Machine-learning estimates, not calculations

Sb(0001) on a WO2(100) substrate was studied in ML-estimated r2SCAN+rVV10 (remark: this method has passed no lab check, and failed one on pairs that react), where its W_sep equals 0.72 J/m2.
the tetragonal MoO2(001)/SiO2(001) (P41212) interface was studied in ML-estimated r2SCAN+rVV10 (remark: this method failed a lab check: work of separation), where its W_sep equals 3.44 J/m2.
Within ML-estimated r2SCAN+rVV10, the Al(111)/KLaTe2(10-14) interface (remark: this method failed a lab check: work of separation) is found to have a W_sep of 0.53 J/m2.
P6/mmm ZrB2(0001) on C2/c Nb2O5(100) was studied in ML-estimated r2SCAN+rVV10 (remark: this method failed a lab check: work of separation), where its W_sep equals 3.76 J/m2.
Within ML-estimated r2SCAN+rVV10, the LaNi2(111)/Ti3AlC2(0001) interface is found to have a W_sep of 2.94 J/m2.
Within ML-estimated r2SCAN+rVV10, P-421m BaS3(001) on Pn-3m Ag2O(100) is found to have a W_sep of 1.01 J/m2.
Within ML-estimated r2SCAN+rVV10, the PdGe(111)/NiAl(110) interface is found to have a W_sep of 2.35 J/m2.
Within ML-estimated r2SCAN+rVV10, the TmTl(110)/Si2N2O(110) interface (remark: this method failed a lab check: work of separation) is found to have a W_sep of 2.24 J/m2.
Within ML-estimated r2SCAN+rVV10, the Mg3Sb2(10-11)/ZnTe(100) interface is found to have a W_sep of 0.59 J/m2.
the V(110)/ScAlN2(100) [wurtzite (11-20)] interface was studied in ML-estimated r2SCAN+rVV10 (remark: this method failed a lab check: work of separation), where its W_sep equals 3.52 J/m2.
Within ML-estimated r2SCAN+rVV10, P-3m1 Ta2C(10-10) on P41212 Ti5Si4(001) is found to have a W_sep of 5.16 J/m2.
the ZrGe(001)/TaN(10-10) (P-6m2) interface was studied in ML-estimated r2SCAN+rVV10, where its W_sep equals 1.74 J/m2.
P63/mcm Nb5N6(0001) on Pm-3m LaZn(100) was studied in ML-estimated r2SCAN+rVV10, where its W_sep equals 2.13 J/m2.
Within ML-estimated r2SCAN+rVV10, the ZrC(100)/GdTaO4(11-1) interface (remark: this method failed a lab check: work of separation) is found to have a W_sep of 1.27 J/m2.
the CdAs2O6(10-10)/Rb2SnCl6(100) interface was studied in ML-estimated r2SCAN+rVV10, where its W_sep equals 0.35 J/m2.
Within ML-estimated r2SCAN+rVV10, Fd-3m LiGa(110) on P21/c Co2Al9(001) is found to have a W_sep of 2.01 J/m2.
the CdTe(110)/La2Zr2O7(110) interface was studied in ML-estimated r2SCAN+rVV10, where its W_sep equals 0.38 J/m2.
Fm-3m YH2(111) on Fm-3m NaI(100) was studied in ML-estimated r2SCAN+rVV10 (remark: this method failed a lab check: work of separation), where its W_sep equals 0.27 J/m2.
the KLaO2(10-14)/KF(100) interface was studied in ML-estimated r2SCAN+rVV10, where its W_sep equals 0.8 J/m2.
Within ML-estimated r2SCAN+rVV10, the Co2FeGa(100)/Os(10-10) interface is found to have a W_sep of 5.45 J/m2.
the BeS(110)/CsGeI3(11-20) interface was studied in ML-estimated r2SCAN+rVV10, where its W_sep equals 0.3 J/m2.
Within ML-estimated r2SCAN+rVV10, the Sr2NBr(10-14)/CaI2(0001) interface is found to have a W_sep of 0.27 J/m2.
Within ML-estimated r2SCAN+rVV10, the Nb(110)/fcc Co(100) interface is found to have a W_sep of 4.83 J/m2.
Pm-3m PrCd(100) on F-43m CdSe(100) was studied in ML-estimated r2SCAN+rVV10 (remark: this method failed a lab check: work of separation), where its W_sep equals 2.07 J/m2.
the Zr5Te6(11-20)/VTc(110) interface was studied in ML-estimated r2SCAN+rVV10, where its W_sep equals 2.79 J/m2.
I4/mcm Co2B(101) on P-3m1 SrZn2As2(10-11) was studied in ML-estimated r2SCAN+rVV10 (remark: this method failed a lab check: work of separation), where its W_sep equals 1.99 J/m2.
the TiN(100)/Ta5B6(111) interface was studied in ML-estimated r2SCAN+rVV10, where its W_sep equals 2 J/m2.
the NbGe2(10-10)/KErS2(10-14) interface was studied in ML-estimated r2SCAN+rVV10 (remark: this method failed a lab check: work of separation), where its W_sep equals 1.06 J/m2.
I-42m V3S(110) on P4/mbm Nb3B2(110) was studied in ML-estimated r2SCAN+rVV10, where its W_sep equals 4.18 J/m2.
P63/mmc Ti(10-10) on P-1 Mg2V2O7(001) was studied in ML-estimated r2SCAN+rVV10 (remark: this method failed a lab check: work of separation), where its W_sep equals 2.29 J/m2.
Within ML-estimated r2SCAN+rVV10, P63/mmc V2AlC(0001) on Pm-3m TmIn3(100) is found to have a W_sep of 3.45 J/m2.
Within ML-estimated r2SCAN+rVV10, the BaNb4O6(001)/BaTe3(001) interface (remark: this method failed a lab check: work of separation) is found to have a W_sep of 0.72 J/m2.